Properties predicted by machine learning for materials that may not exist (not simulated directly)

When the Zn–Sr antisite pair in SrZn(CrO4)2 in R-3 (charge: 0) is calculated with ML-r2SCAN, the site-exchange energy for two neighboring atoms is 3.18 eV.

When a film of Mg (0001) on RbSmSe2 (10-11) is calculated with ML-r2SCAN+rVV10 (remark: this method failed a lab check), the work of separation per unit area is 0.34 J/m2.

When monolayer HfS2 on Ru(11-20) is calculated with ML-r2SCAN+rVV10 with HSE06 band edges (remark: this method failed a lab check), the Schottky barrier height for electrons is 0.63 eV.

When Zr3Fe3C4 in P-3 is calculated with ML-r2SCAN, the bulk resistivity at room temperature is 75 micro-ohm cm.

We ran ML-r2SCAN+U on a Li2FeMoO4(116) slab in I-4m2 and found that its ionization potential is 3.69 eV.

We ran ML-optB86b-vdW on Be6In3GaAl2S15 in P31m and found that its enthalpy of formation is -0.91 eV/atom.

We ran ML-r2SCAN with HSE06 band edges on magnesium replacing lanthanum (Mg_La) in La2ScAlO6 in P21/c (under the most favorable growth conditions for the defect) (remark: further charges may be stable) and found that its formation energy for E_F in the middle of the band gap is 0.73 eV.

When crystalline HfNiN2/HfO2, with 7 interfacial O atoms per nm² is calculated with ML-r2SCAN (remark: a learned potential made the glass), the rigid work of separation is 3.59 J/m2.

When a Si8MoGa2Rh(001) slab in Cccm is calculated with ML-r2SCAN, the vacuum work function is 4.53 eV.

We ran ML-r2SCAN+rVV10 on Li8Bi2Te in P1 and found that its estimated band gap E_g is 1.39 eV.

When bilayer Ca2CuO2Br2 is calculated with ML-r2SCAN+rVV10 (remark: this method failed a lab check), the separation energy per unit area is 0.274 J/m2.

We ran ML-HSE06 on RaInF5 in C2/c and found that its estimated band gap E_g is 6.80 eV.

When V3Zr/HfO2 is calculated with ML-r2SCAN (remark: a learned potential made the glass; this method failed a lab check), the effective workfunction Φ_eff is 3.57 eV.

We ran ML-r2SCAN with hybrid band edges on Dy0.9Al0.1O1.09N0.27 deposited on 4H-SiC (remark: a learned potential made the glass; this method failed a lab check; 4f levels left out) and found that its electron injection barrier is -0.10 eV.

We ran ML-r2SCAN with HSE06 band edges on chlorine replacing oxygen (Cl_O) in Ga4SnO7 in Pmn21 (under the most favorable growth conditions for the defect) (remark: further charges may be stable) and found that its formation energy for E_F in the middle of the band gap is 0.50 eV.

We ran ML-r2SCAN on La3Ti3V6Si4As2 in R3m and found that its bulk resistivity at room temperature is 106 micro-ohm cm.